Q: What does ML-HSE06 with spin–orbit coupling give for the interface of SiGe (75% Ge) with SiGe (31.25% Ge), pseudomorphic on Si0.25Ge0.75(110) (remark: this method failed a lab check)?
A: The conduction band discontinuity ΔE_c (positive if higher in Si0.6875Ge0.3125) is -0.27 eV.

Task: estimate the ML-HSE06 with spin–orbit coupling result for the interface of In0.25Ga0.75As0.25Sb0.75 with AlGaSb (87.5% Al), pseudomorphic on AlSb(001) (remark: this method failed a lab check).
Answer: conduction band discontinuity ΔE_c (positive if higher in Al0.875Ga0.125Sb) 0.90 eV

Task: estimate the ML-HSE06 with spin–orbit coupling result for the interface of AlGaAs (93.75% Al) with In0.5Al0.5As0.375P0.625, pseudomorphic on InP(001) (remark: this method failed a lab check).
Answer: conduction band discontinuity ΔE_c (positive if higher in In0.5Al0.5As0.375P0.625) 0.10 eV

Task: estimate the ML-HSE06 with spin–orbit coupling result for Al0.625Ga0.375Sb/MgSe0.8125Te0.1875 on GaSb(001) (remark: this method failed a lab check).
Answer: conduction band discontinuity ΔE_c (positive if higher in MgSe0.8125Te0.1875) -0.22 eV

Task: estimate the ML-HSE06 with spin–orbit coupling result for the interface of InAlN (12.5% In) with InGaN (12.5% In), pseudomorphic on Al0.4375Ga0.5625N(0001) (remark: this method failed a lab check).
Answer: conduction band discontinuity ΔE_c (positive if higher in In0.125Ga0.875N) -0.99 eV

Task: estimate the ML-HSE06 with spin–orbit coupling result for In0.625Al0.375As/ZnS0.375Te0.625 on InP(001) (remark: this method failed a lab check).
Answer: conduction band discontinuity ΔE_c (positive if higher in ZnS0.375Te0.625) 0.55 eV

Q: What does ML-HSE06 with spin–orbit coupling give for the interface of In0.8125Ga0.1875As0.375P0.625 with InAlP (93.75% In), pseudomorphic on GaAs(110) (remark: this method failed a lab check)?
A: The conduction band discontinuity ΔE_c (positive if higher in In0.9375Al0.0625P) is 0.17 eV.

Task: estimate the ML-HSE06 with spin–orbit coupling result for the interface of In0.5Al0.125Ga0.375As with GaAsSb (37.5% Sb), pseudomorphic on InP(001) (remark: this method failed a lab check).
Answer: conduction band discontinuity ΔE_c (positive if higher in GaAs0.625Sb0.375) 0.23 eV

Task: estimate the ML-HSE06 with spin–orbit coupling result for the interface of germanium with SiGe (6.25% Ge), pseudomorphic on CdTe(001) (remark: this method failed a lab check).
Answer: conduction band discontinuity ΔE_c (positive if higher in Si0.9375Ge0.0625) -0.14 eV

Q: What does ML-HSE06 with spin–orbit coupling give for the interface of CdMgTe (31.25% Cd) with MgSeTe (68.75% Te), pseudomorphic on CdTe(001) (remark: this method failed a lab check)?
A: The conduction band discontinuity ΔE_c (positive if higher in MgSe0.3125Te0.6875) is 0.09 eV.

Task: estimate the ML-HSE06 with spin–orbit coupling result for the interface of GaPSb (43.75% Sb) with Zn0.8125Cd0.1875S0.75Se0.25, pseudomorphic on AlP(001) (remark: this method failed a lab check).
Answer: conduction band discontinuity ΔE_c (positive if higher in Zn0.8125Cd0.1875S0.75Se0.25) -0.06 eV

Task: estimate the ML-HSE06 with spin–orbit coupling result for the interface of AlGaAs (43.75% Al) with SiGe (81.25% Ge), pseudomorphic on AlAs(001) (remark: this method failed a lab check).
Answer: conduction band discontinuity ΔE_c (positive if higher in Si0.1875Ge0.8125) -0.27 eV

Q: What does ML-HSE06 with spin–orbit coupling give for the interface of gallium nitride with Mg0.125Cd0.125Zn0.75O, pseudomorphic on ZnO(0001) (remark: this method failed a lab check)?
A: The conduction band discontinuity ΔE_c (positive if higher in Mg0.125Cd0.125Zn0.75O) is -0.46 eV.

Task: estimate the ML-HSE06 with spin–orbit coupling result for the interface of AlGaSb (56.25% Al) with aluminum antimonide, pseudomorphic on In0.75Al0.25As(110) (remark: this method failed a lab check).
Answer: conduction band discontinuity ΔE_c (positive if higher in AlSb) -0.05 eV

Q: What does ML-HSE06 with spin–orbit coupling give for the interface of InGaAs (31.25% In) with AlGaAs (56.25% Al), pseudomorphic on Al0.25Ga0.75P(001) (remark: this method failed a lab check)?
A: The conduction band discontinuity ΔE_c (positive if higher in Al0.5625Ga0.4375As) is 0.18 eV.

Task: estimate the ML-HSE06 with spin–orbit coupling result for the interface of InGaAs (43.75% In) with In0.625Ga0.375As0.5P0.5, pseudomorphic on In0.3125Ga0.6875As(001) (remark: this method failed a lab check).
Answer: conduction band discontinuity ΔE_c (positive if higher in In0.625Ga0.375As0.5P0.5) 0.15 eV

Q: What does ML-HSE06 with spin–orbit coupling give for the interface of In0.5625Al0.4375As0.3125P0.6875 with GaAsSb (93.75% Sb), pseudomorphic on InP(001) (remark: this method failed a lab check)?
A: The conduction band discontinuity ΔE_c (positive if higher in GaAs0.0625Sb0.9375) is 0.12 eV.

Q: What does ML-HSE06 with spin–orbit coupling give for the interface of InGaAs (93.75% In) with In0.6875Al0.3125As0.0625P0.9375, pseudomorphic on InP(001) (remark: this method failed a lab check)?
A: The conduction band discontinuity ΔE_c (positive if higher in In0.6875Al0.3125As0.0625P0.9375) is 0.86 eV.

Task: estimate the ML-HSE06 with spin–orbit coupling result for In0.0625Al0.9375P/GaAs on InP(110) (remark: this method failed a lab check).
Answer: conduction band discontinuity ΔE_c (positive if higher in GaAs) -0.30 eV

Task: estimate the ML-HSE06 with spin–orbit coupling result for the interface of In0.625Ga0.375As0.9375P0.0625 with aluminum antimonide, pseudomorphic on GaSb(001) (remark: this method failed a lab check).
Answer: conduction band discontinuity ΔE_c (positive if higher in AlSb) 1.34 eV

Q: What does ML-HSE06 with spin–orbit coupling give for the interface of InAsSb (6.25% Sb) with AlAsSb (87.5% Sb), pseudomorphic on GaSb(001) (remark: this method failed a lab check)?
A: The conduction band discontinuity ΔE_c (positive if higher in AlAs0.125Sb0.875) is 1.37 eV.

Task: estimate the ML-HSE06 with spin–orbit coupling result for In0.3125Ga0.6875As0.375Sb0.625/In0.4375Ga0.5625Sb on GaSb(001) (remark: this method failed a lab check).
Answer: conduction band discontinuity ΔE_c (positive if higher in In0.4375Ga0.5625Sb) 0.33 eV

Q: What does ML-HSE06 with spin–orbit coupling give for the interface of In0.25Al0.4375Ga0.3125N with InAlN (25% In), pseudomorphic on GaN(10−10) (remark: this method failed a lab check)?
A: The conduction band discontinuity ΔE_c (positive if higher in In0.25Al0.75N) is 0.24 eV.

Q: What does ML-HSE06 with spin–orbit coupling give for the interface of ZnCdSe (43.75% Zn) with Hg0.25Zn0.1875Mg0.5625Se, pseudomorphic on Ge(110) (remark: this method failed a lab check)?
A: The conduction band discontinuity ΔE_c (positive if higher in Hg0.25Zn0.1875Mg0.5625Se) is 0.09 eV.

Q: What does ML-HSE06 with spin–orbit coupling give for the interface of In0.3125Ga0.6875As0.875Sb0.125 with AlGaP (25% Al), pseudomorphic on GaAs(001) (remark: this method failed a lab check)?
A: The conduction band discontinuity ΔE_c (positive if higher in Al0.25Ga0.75P) is 0.26 eV.

Task: estimate the ML-HSE06 with spin–orbit coupling result for the interface of InAsP (18.75% P) with ZnMgTe (31.25% Zn), pseudomorphic on MgSe0.1875Te0.8125(110) (remark: this method failed a lab check).
Answer: conduction band discontinuity ΔE_c (positive if higher in Zn0.3125Mg0.6875Te) 1.72 eV

Q: What does ML-HSE06 with spin–orbit coupling give for the interface of indium phosphide with AlGaSb (18.75% Al), pseudomorphic on In0.875Al0.125As(001) (remark: this method failed a lab check)?
A: The conduction band discontinuity ΔE_c (positive if higher in Al0.1875Ga0.8125Sb) is 0.65 eV.

Task: estimate the ML-HSE06 with spin–orbit coupling result for InAs/In0.25Al0.75As0.25Sb0.75 on In0.375Al0.625As(001) (remark: this method failed a lab check).
Answer: conduction band discontinuity ΔE_c (positive if higher in In0.25Al0.75As0.25Sb0.75) 1.00 eV

Task: estimate the ML-HSE06 with spin–orbit coupling result for Al0.375Ga0.625Sb/Cd0.5Mg0.5Se0.625Te0.375 on GaSb(110) (remark: this method failed a lab check).
Answer: conduction band discontinuity ΔE_c (positive if higher in Cd0.5Mg0.5Se0.625Te0.375) -0.45 eV

Q: What does ML-HSE06 with spin–orbit coupling give for GaSb/InSb on GaSb(001) (remark: this method failed a lab check)?
A: The conduction band discontinuity ΔE_c (positive if higher in InSb) is -0.15 eV.

Q: What does ML-HSE06 with spin–orbit coupling give for In0.6875Ga0.3125As/AlSb on InAs(001) (remark: this method failed a lab check)?
A: The conduction band discontinuity ΔE_c (positive if higher in AlSb) is 1.34 eV.

Q: What does ML-HSE06 with spin–orbit coupling give for AlAs0.75Sb0.25/AlAs on InP(110) (remark: this method failed a lab check)?
A: The conduction band discontinuity ΔE_c (positive if higher in AlAs) is -0.09 eV.